Surrogate-model predictions

At the surrogate r2SCAN+rVV10 level, an Au(001)/antifluorite-type Li2O(111) stack (remark: this method failed a lab check: a work of adhesion's change between two substrates) shows an ideal work of separation of 0.76 J m-2.
According to surrogate r2SCAN+rVV10, tetragonal Nb3Si2(100)/hexagonal CaAgAs(10-10) (remark: this method failed a lab check: work of separation) has an ideal work of separation of 2.31 J m-2.
At the surrogate r2SCAN+rVV10 level, TaN(11-20) [P-6m2]/rock-salt KH(110) (remark: this method failed a lab check: work of separation) shows an ideal work of separation of 1.36 J m-2.
According to surrogate r2SCAN+rVV10, rock-salt HgPo(110)/cubic NaCl(110) (remark: this method failed a lab check: work of separation) has an ideal work of separation of 0.24 J m-2.
According to surrogate r2SCAN+rVV10, rhombohedral Pt3Te4(0001)/hexagonal MoC(10-10) has an ideal work of separation of 1.12 J m-2.
At the surrogate r2SCAN+rVV10 level, TaN(10-10) [P-6m2]/tetragonal CuMnAs(001) shows an ideal work of separation of 2.21 J m-2.
According to surrogate r2SCAN+rVV10, L12 VIr3(100)/hcp Lu(10-10) has an ideal work of separation of 5.26 J m-2.
According to surrogate r2SCAN+rVV10, P4/mmm MnIr(112) on R-3m B6P(10-11) (remark: this method failed a lab check: work of separation) has an ideal work of separation of 3.71 J m-2.
At the surrogate r2SCAN+rVV10 level, hexagonal YCu5(10-10)/HfO2(010) [Pbca] (remark: this method failed a lab check: work of separation) shows an ideal work of separation of 1.93 J m-2.
According to surrogate r2SCAN+rVV10, rhombohedral Bi(01-12)/orthorhombic Pd3Te2(110) has an ideal work of separation of 1.27 J m-2.
According to surrogate r2SCAN+rVV10, a RuAl(110)/B-terminated aluminium diboride-type TaB2(0001) stack (remark: this method has passed no lab check, and failed one on pairs that react) has an ideal work of separation of 4.07 J m-2.
According to surrogate r2SCAN+rVV10, Rh(001) on Al-ended Ta2AlC(0001) (211 MAX structure) (remark: this method has passed no lab check, and failed one on pairs that react) has an ideal work of separation of 5.67 J m-2.
At the surrogate r2SCAN+rVV10 level, cubic LaZn(100)/orthorhombic SrSn(001) shows an ideal work of separation of 1.43 J m-2.
According to surrogate r2SCAN+rVV10, R-3c GaF3(0001) on R-3c CaCO3(0001) has an ideal work of separation of 1.46 J m-2.
According to surrogate r2SCAN+rVV10, tetragonal Si3Ge(112) [diamond structure (110)]/cubic SnTe(110) has an ideal work of separation of 1.06 J m-2.
According to surrogate r2SCAN+rVV10, tetragonal WSi2(001)/hexagonal Ti(10-11) has an ideal work of separation of 4.52 J m-2.
According to surrogate r2SCAN+rVV10, Fm-3m ZrC(100) on P63/mmc Be(10-10) has an ideal work of separation of 2.45 J m-2.
At the surrogate r2SCAN+rVV10 level, monoclinic LaNbO4(110)/trigonal MgBr2(0001) shows an ideal work of separation of 0.3 J m-2.
According to surrogate r2SCAN+rVV10, P4/mmm FeNi(100) on Cmcm HfGe2(021) has an ideal work of separation of 3.44 J m-2.
According to surrogate r2SCAN+rVV10, hexagonal MoC(10-10)/trigonal MgBe2N2(10-11) (remark: this method failed a lab check: work of separation) has an ideal work of separation of 1.03 J m-2.
At the surrogate r2SCAN+rVV10 level, cubic AcH2(111)/monoclinic TaSb2(001) shows an ideal work of separation of 1.84 J m-2.
At the surrogate r2SCAN+rVV10 level, ZrSi2-type HfGe2(010)/orthorhombic Ag2SO4(011) (remark: this method failed a lab check: work of separation) shows an ideal work of separation of 1.72 J m-2.
At the surrogate r2SCAN+rVV10 level, P-6m2 MoP(10-10) on P-6m2 TaN(10-10) shows an ideal work of separation of 1.12 J m-2.
According to surrogate r2SCAN+rVV10, Fm-3m Yb(110) on Pm-3m YbIn(110) has an ideal work of separation of 1.66 J m-2.
At the surrogate r2SCAN+rVV10 level, α-Ti3SiC2(10-12)/tetragonal TiAlN2(001) [rock salt (100)] shows an ideal work of separation of 2.55 J m-2.
At the surrogate r2SCAN+rVV10 level, C2/m Nb2Se(001) on Fm-3m Al(111) shows an ideal work of separation of 1.15 J m-2.
According to surrogate r2SCAN+rVV10, hexagonal AlB2(10-12)/cubic GaN(110) (remark: this method failed a lab check: work of separation) has an ideal work of separation of 2.13 J m-2.
According to surrogate r2SCAN+rVV10, hexagonal ScB2(0001)/cubic HfRu(100) has an ideal work of separation of 6.21 J m-2.
According to surrogate r2SCAN+rVV10, fcc Au(111)/cubic Rb2Se(111) (remark: this method failed a lab check: work of separation) has an ideal work of separation of 0.45 J m-2.
According to surrogate r2SCAN+rVV10, rhombohedral Ti2O3(0001)/cubic PbSe(100) (remark: this method failed a lab check: work of separation) has an ideal work of separation of 1.29 J m-2.
According to surrogate r2SCAN+rVV10, cubic YB12(110)/CsCl-type ThTe(110) has an ideal work of separation of 3.1 J m-2.
At the surrogate r2SCAN+rVV10 level, tetragonal Ta2B(001)/orthorhombic LaAsTe(001) (remark: this method failed a lab check: work of separation) shows an ideal work of separation of 2.14 J m-2.